monolayer GaS in contact with Co(0001) was studied in ML-r2SCAN+rVV10 with HSE06 band edges (remark: this method failed a lab check), where its electron barrier equals 0.64 eV. ZrO2-terminated BaZrO3(001) (cubic perovskite structure) covered by Ir(001) was studied in ML-r2SCAN+rVV10 (remark: this method failed a lab check), where its work of separation equals 1.81 J/m².